ML-HSE06, on the structure from PBE0 gives Na<sub>6</sub>O<sub>12</sub>PaSbSr<sub>4</sub> (space group I4/mmm, No. 139) an ε<sub>∞</sub> (HSE06) of 3.02. ML-DFT (r2SCAN) gives Cs4PbO4 (space group P21/c) a bulk modulus B<sub>0</sub> of 26.4 GPa. ML-RPBE gives the (101) surface of HfRhSi (space group Pnma, No. 62) an adsorption energy of atomic oxygen at the GGA-RPBE level of -2.14 eV. ML-r2SCAN+D3 predicts that Te-Ge-S-As glass (30 at.% Ge, 13 at.% S and 8 at.% As, balance Te) (remark: a learned potential made the glass) has an estimated E<sub>g</sub> (without band tails) of 1.06 eV. ML-r2SCAN+rVV10 gives F<sub>2</sub>O<sub>3</sub>Os (space group P2<sub>1</sub>/c, No. 14) (remark: without LO-TO splitting) a highest phonon wavenumber at q = 0 (without LO–TO splitting) of 1070 cm-1. ML-r2SCAN+rVV10 with HSE06 band edges gives P63/mmc ZrNi3(10-10) on P41212 TeO2(101) (remark: this method failed a lab check) an electron injection barrier of 1.46 eV. ML-DFT (r2SCAN) gives Dy<sub>2</sub>O<sub>7</sub>Zr<sub>2</sub> pyrochlore a high-frequency dielectric constant of 4.42. ML-DFT (r2SCAN) gives the (112) surface of N<sub>27</sub>Sc<sub>3</sub>Th<sub>3</sub>Y<sub>21</sub>Zr (space group P4/mmm, No. 123) a surface energy γ of 1.33 J/m².